According to ML-r²SCAN, KScAs₂O₇ in Cm, No. 8 has a phonon cut-off frequency ν_max of 995 cm⁻¹. At the ML-r²SCAN level, Ba₂NdTaO₆ in R3, No. 146 (temp. 300 K) shows a heat capacity at constant volume (C_v) of 2.15 MJ/(m³ K). At the ML-r²SCAN level, Be3Sc2 in P4/mbm shows a largest principal plasma frequency of 3.96 eV. According to ML-r²SCAN, Sc₁₄In₄Ge₅Pd₅ in Ibam, No. 72 has a lowest-energy plasmon of 13.7 eV. According to ML-r²SCAN, Zr3WN6 in Cmc21 has an energy of formation including the spin-orbit interaction of -1.46 eV atom⁻¹. According to ML-r²SCAN, Na₂LiAlCl₆ in P2₁/c, No. 14 (temp. 300 K) has a percent 4-phonon contribution to τ⁻¹ of heat-carrying phonons of 15.1. According to ML-r²SCAN, LiGaSeS in I2₁2₁2₁, No. 24 has a vibrational free energy at 1000 K of -335 meV/atom. At the ML-r²SCAN+rVV10 shifted to the HSE06 gap level, ordered Rb₀.₅Na₀.₅F₂ in Pnnm, No. 58 shows an estimated absorption edge offset above E_g of 0.036 eV.